Estimates, from a fitted model

ML-estimated heat of formation [eV/atom]
FeH3, 0.08
Mg4Ti3Fe2O12, -2.9
AgBCl4, -1.0
Ca2WS2O11, -2.3
CuAs2, -0.07
Eu3GaBr3Cl6, -2.3
Rb7O, -0.40
Mg0.9Pd0.1H1.96 (I4/mmm), -0.24